Machine-learning estimates, not calculations

- monoclinic ZrO₂, K–Cl defect pair (K_Zr–Clᵢ): ML-predicted HSE06 pair binding energy for neutral pair from neutral constituents (isolated defects minus complex) 2.58 eV
- bixbyite In₂O₃ (Ia3̄, #206), vacancy–Be defect pair (Vac_In–Beᵢ): ML-HSE06 pair binding energy for Vac_In[3-] + Beᵢ[2+] → (Vac_In–Beᵢ)[-] (isolated defects minus complex) 4.27 eV
- wurtzite GaN (P63mc), Ag on Ga's site next to W on Ga's site: ML-predicted HSE06 pair binding energy for Ag_Ga[-] + W_Ga[2+] → (Ag_Ga–W_Ga)[+] (isolated defects minus complex) 2.31 eV
- diamond cubic Si, I–Te defect pair (I_Si–Te_Si): estimated HSE06 pair binding energy for neutral pair from neutral constituents (isolated defects minus complex) 1.54 eV